Task: estimate the ML-DFT-r2SCAN result for SbZn deposited on a-ZrO₂ (remark: a learned potential made the glass; this method failed a lab check).
Answer: effective workfunction Φ_eff 4.2 eV

Task: estimate the ML-DFT-r2SCAN result for crystalline Al deposited on a-ZrO₂, with 4.5 interfacial O atoms per nm² (remark: a learned potential made the glass; this method failed a lab check).
Answer: effective workfunction Φ_eff 3.5 eV